Estimates from a network trained on simulations for materials that may not exist (not first-principles results):

When aluminum nitride (000-1) with a HfRh3 overlayer is calculated with ML-r²SCAN with HSE06 band edges (remark: this method failed a lab check), the n-SBH is 2.5 eV. We ran ML-r2SCAN on the LaMnIn2 (001) surface [Cmcm, #63] and found that its surface formation energy is 0.9 J/m^2. We ran ML-r²SCAN+D3 on amorphous Ge–Si–Se (20 at.% Ge, 28 at.% Si and 52 at.% Se) (remark: a learned potential made the glass) and found that its energy of formation is -0.2 eV/atom. When the (100) surface of Nb3N [Pnma] is calculated with ML-r2SCAN, the surface formation energy is 2.7 J/m^2. We ran ML-r2SCAN on InGaP2(001) with a ZrNi3 overlayer and found that its specific interfacial energy is 0.2 J/m^2. We ran ML-r2SCAN on Ca3InS4 [P4/nmm, #129] and found that its shear modulus is 37 GPa. We ran ML-r²SCAN+rVV10 on LiCaBi [Pnma] and found that its shear modulus is 29 GPa. When Mg10Zn2Ge15N28 [P-42m, #111] is calculated with ML-r2SCAN, the compression modulus is 172 GPa. When the La5Nd5Sb8S2 (01-11) surface [P-3m1, #164] is calculated with ML-r2SCAN, the E_vac − E_F is 3.5 eV. We ran ML-r2SCAN on the Y4HfN5 (10-11) surface [P-3m1, #164] and found that its surface formation energy is 1.7 J/m^2. When C6H11BrV2O [C2/m, #12] is calculated with ML-HSE06, the predicted VBM–CBM gap is 3.4 eV. When germanium(110) with a Pt2Ga3 overlayer is calculated with ML-r2SCAN, the specific interfacial energy is 0.7 J/m^2.